Estimates for ideal, clean interfaces

With ML-r2SCAN+rVV10, we obtain for hexagonal Mo$_{2}$GaC(0001)/trigonal Sc$_{2}$C(0001) an interface separation energy of 3.68 J m-2. Calculations on P4/mbm Mo3B2(201) on P63/mmc Co(0001) with ML-r2SCAN+rVV10 yield an interface separation energy of 4.74 J m-2.